| Formula | Symmetry | Case | Theory | Remark | Result |
|---|---|---|---|---|---|
| Ni₇Si₉₃ glass | - | - | ML-DFT-r2SCAN | a learned potential made the glass; the modulus is about 15% above a fully relaxed glass's | Young's modulus 103 GPa |
| rubidium thallium silver fluoride Rb₈TlAg₃F₁₄ | P4/mmm, tetragonal | - | ML-DFT-r2SCAN | - | mean electron effective mass 0.8 m_e |
| Al(111) on LiGaO2(010) (β-NaFeO2 structure) | - | - | ML-r2SCAN+rVV10 | this method failed a lab check | work of separation 1.6 J/m² |
| Y₇GeVW₇O₃₂ | P1, triclinic | - | ML-r2SCAN+U | - | hole mass 12 m_e |
| Rb3AgF4 | Pmn21 | - | ML-DFT-r2SCAN | - | formation energy -2.4 eV/atom |
| Pt(111)–single-layer GaS interface | - | - | ML-r2SCAN+rVV10 | - | unrelaxed work of separation 0.8 J/m² |
| Na₂Pb₂TeO₆ | P4̄2m, tetragonal | at 300 K | ML-DFT-r2SCAN | - | isotopically pure lattice thermal conductivity 1.4 W/(m K) |
| tetragonal Pb₂ZrTiO₆(100) [perovskite (110)]/cubic Xe(100) stack | - | - | ML-r2SCAN+rVV10 with HSE06 band edges | - | valence offset (film less substrate) 2.0 eV |
| Co₃Mn intermetallic | Cmmm, orthorhombic | - | ML-DFT-r2SCAN | - | bulk modulus 176 GPa |
| InAs₀.₉₃₇₅Sb₀.₀₆₂₅/In₀.₈₁₂₅Al₀.₁₈₇₅P, (001) orientation, at the in-plane lattice constant of InP | - | - | ML-HSE06+SOC | this method failed a lab check | hole barrier from the first layer into the second 0.7 eV |
| amorphous S58Mg42 oxide | - | - | ML-DFT-r2SCAN | a learned potential made the glass | predicted gap with tail states 4.3 eV |
| orthorhombic YVO₃ | - | vacancy-mediated yttrium self-diffusion, ion charge: 3, path: the easiest | ML-r2SCAN+U on a learned potential's paths | - | migration barrier 2.8 eV |
| AgCuCdSiSe4 | I-4 | Pm on Cd's site | ML-DD-RSH-CAM | further charges may be stable; 4f levels left out | transition level above valence band (+1/0) 1.8 eV |
| ordered Ga₀.₅Al₀.₅As | I4̄2d, tetragonal | vacancy-mediated aluminum self-diffusion, ion charge: 3, path: the easiest | ML-HSE06 on a learned potential's paths | - | migration barrier 1.9 eV |
| SrB2Ta2O9 | Cmc21 | O vacancy, in the growth that favours it most | ML-r2SCAN with HSE06 band edges | further charges may be stable | formation energy with Fermi level in mid gap -1.5 eV |
| ZnO(0001̄)–Re₃B interface | - | - | ML-r2SCAN with HSE06 band edges | this method failed a lab check | electron barrier 0.0 eV |
| silver cadmium aluminum telluride AgCdAlTe₃ | Cm, monoclinic | - | ML-r2SCAN+rVV10 | - | shear modulus 15 GPa |
| tricalcium diantimonide | Pnma, orthorhombic | - | ML-r2SCAN and r2SCAN+rVV10 | - | static dielectric constant 17 |
| strontium bismuth cobalt oxide Sr₂BiCoO₅ | Cmc2₁, orthorhombic | - | ML-DFT-r2SCAN | - | formation energy -2.1 eV/atom |
| Zn2As2O7 | P-1 | (101) surface | ML-DFT-PBEsol | - | surface energy 0.6 J/m2 |
| Al(001)–LiNbO₃(112̄0) interface | - | - | ML-r2SCAN+rVV10 | this method failed a lab check | work of separation 1.2 J/m² |
| Si₁₈O₈₂ glass | - | - | ML-r2SCAN+D3 | a learned potential made the glass | formation energy -2.7 eV/atom |
| Ac₈Sc₁₀Rh₅Au₂ intermetallic | R3̄m, rhombohedral | (0001) surface | ML-DFT-PBEsol | - | work function 2.7 eV |
| Y₂Ni₂Cu intermetallic | C2/c, monoclinic | - | ML-DFT-r2SCAN | - | formation energy -0.3 eV/atom |